Values estimated by a neural network (not calculations)

[an ML model of a dielectric-dependent hybrid + SOC] PbHfO3/PbTiO3 on SrTiO3(001) (remark: this method failed a lab check): barrier height for electrons going from PbHfO3 to PbTiO3 = -0.49 eV
[ML-DFT-HSE06] MoNbCa2O6 [P63/mmc]: predicted band-gap energy = 1.42 eV